# Predictions of a model fitted to DFT (not simulated directly)

Calculations on Tl4SrSe7 (space group P4/mbm, #127) with ML-HSE06 hybrid DFT yield an estimated band gap of 0.61 eV.
With ML-r²SCAN+rVV10, we obtain for the (Te_Cd + Cd_Te) defect complex in ordered CdTe0.25Se0.75 (space group P-43m, #215) (charge: 0) an energy to exchange two nearby atoms of 4.05 eV.
Calculations on Tl3YF6 (space group P2_1/c, #14) with ML-r2SCAN meta-GGA (remark: without LO-TO splitting) yield a highest zone-center phonon of 435 cm-1.
With ML-r²SCAN+rVV10 with HSE06 band edges, we obtain for CoSi(110) [P2_13]/MoS2(0001) [P6_3/mmc] (remark: this method failed a lab check) an electron barrier of 0.62 eV.
Calculations on LiLa10Ag3Ru4 (space group P2/m, #10) with ML-HSE06 hybrid DFT yield an estimated band gap of 0.00 eV.
With ML-r2SCAN meta-GGA, we obtain for Hf7Ge (space group C2/m) a formation energy of -0.14 eV/atom.
With ML-RPBE, we obtain for the Cr2AsN(101) surface (space group Pnma, #62) an adsorption energy of C by RPBE of 2.50 eV.
Calculations on Nb3CaAs4 (space group P6_3/mmc, #194) with ML-r²SCAN+rVV10 yield an estimated band gap of 0.00 eV.
Calculations on the IrO2/ZnO(0001) contact with ML-r²SCAN with HSE06 band edges (remark: this method failed a lab check) yield an electron barrier of 1.21 eV.
Calculations on phosphorus incorporated on the sulfur sublattice (P_S) in HfS3 (space group P2_1/m, #11) with an ML model of the study of a defect (r²SCAN+rVV10, against HSE06's band edges) (remark: further charges may be stable) yield a defect's formation energy in mid-gap, under the growth that favours it of 2.05 eV.
Calculations on WSi12P6 (space group I4/mmm) with ML-r2SCAN meta-GGA yield a shear modulus of 56 GPa.
With ML-r²SCAN with HSE06's shift, we obtain for Si–B–Al–O–N glass (20.5 at.% Si, 15.4 at.% B, 5.8 at.% Al, 29.1 at.% O and 29.1 at.% N) (remark: a learned potential made the glass; this method failed a lab check) an estimated Tauc gap of 5.06 eV.
Calculations on the Pd(111)/CaWO4(001) interface with ML-r²SCAN+rVV10 with HSE06 band edges yield an electron barrier of 1.77 eV.
With ML-r²SCAN with hybrid band edges, we obtain for the GaN/a-Sn0.8Al0.2O1.38N0.35 interface (remark: a learned potential made the glass; this method failed a lab check) an electron barrier of -0.60 eV.
Calculations on the (114) surface of MgZr7 (space group Immm) with ML-r2SCAN meta-GGA yield a surface energy of 1.69 J/m2.
Calculations on migration of the calcium vacancy in SrCaV2O7 (space group Pnma, #62) (ion charge: 2, path: the easiest) with ML-r²SCAN on a learned potential's paths yield a migration barrier of 1.36 eV.